an ML model of a dielectric-dependent hybrid + SOC gives Sr₀.₅Pb₀.₅HfO₃/BaSnO₃ on a (001) La₀.₅Bi₀.₅Ga₀.₂₅Sc₀.₇₅O₃ substrate (remark: this method failed a lab check) a band offset VBM(Sr₀.₅Pb₀.₅HfO₃) − VBM(BaSnO₃) of 1.5 eV.
an ML model of a dielectric-dependent hybrid + SOC gives β-Al0.5In0.25Ga1.25O3/β-AlIn0.5Ga0.5O3 on β-AlGaO3(−201) (remark: this method failed a lab check) a band offset VBM(β-Al₀.₅In₀.₂₅Ga₁.₂₅O₃) − VBM(β-AlIn₀.₅Ga₀.₅O₃) of -0.1 eV.
an ML model of a dielectric-dependent hybrid + SOC predicts that CaZrO3/Ba0.5Pb0.5TiO3 on SrZrO3(001) (remark: this method failed a lab check) has a band offset VBM(CaZrO₃) − VBM(Ba₀.₅Pb₀.₅TiO₃) of -1.2 eV.
an ML model of a dielectric-dependent hybrid + SOC predicts that SrHfO₃/BaHf₀.₇₅Ti₀.₂₅O₃ on a (001) YInO₃ substrate (remark: this method failed a lab check) has a band offset VBM(SrHfO₃) − VBM(BaHf₀.₇₅Ti₀.₂₅O₃) of -0.3 eV.
an ML model of a dielectric-dependent hybrid + SOC gives Ba₀.₅Pb₀.₅TiO₃/Ba₀.₅Sr₀.₅ZrO₃ on a (001) La₀.₅Bi₀.₅LuO₃ substrate (remark: this method failed a lab check) a band offset VBM(Ba₀.₅Pb₀.₅TiO₃) − VBM(Ba₀.₅Sr₀.₅ZrO₃) of 1.2 eV.
an ML model of a dielectric-dependent hybrid + SOC predicts that LaScO3/BiLuO3 on PbHf0.25Ti0.75O3(001) (remark: this method failed a lab check) has a band offset VBM(LaScO₃) − VBM(BiLuO₃) of -1.1 eV.
an ML model of a dielectric-dependent hybrid + SOC predicts that β-(Al₀.₆₂₅Ga₀.₃₇₅)₂O₃/β-(Al₀.₇₅Ga₀.₂₅)₂O₃ on a (010) β-AlGaO₃ substrate (remark: this method failed a lab check) has a band offset VBM(β-Al₁.₂₅Ga₀.₇₅O₃) − VBM(β-Al₁.₅Ga₀.₅O₃) of 0.1 eV.
an ML model of a dielectric-dependent hybrid + SOC gives β-(Al₀.₃₇₅Ga₀.₆₂₅)₂O₃/β-Al₁.₂₅In₀.₅Ga₀.₂₅O₃ on a (010) β-Al₀.₂₅In₀.₅Ga₁.₂₅O₃ substrate (remark: this method failed a lab check) a band offset VBM(β-Al₀.₇₅Ga₁.₂₅O₃) − VBM(β-Al₁.₂₅In₀.₅Ga₀.₂₅O₃) of 0.2 eV.